Calculated results with some random noise added

Calculations on a single Be atom replacing Ga as a nearest neighbour of a single C atom replacing O in β-Ga2O3 with approximate HSE06 yield a E(-1/-2) − E_VBM of 3.65 eV.
With approximate HSE06, we obtain for an extra O atom between lattice sites next to one Ti atom in place of a host Si atom in 4H-SiC a ε(0/-2) − E_V of 1.97 eV.
With approximate HSE06, we obtain for the 1NN complex of H at an interstitial site with W occupying one Hf site in HfZrO4 (Pc) (an ordered alloy) a transition level above valence band (+1/0) of 3.4 eV.
With approximate HSE06, we obtain for Si on Zr's site next to Ta on Zr's site in monoclinic ZrO2 a ε(+2/+1) − E_V of 1 eV.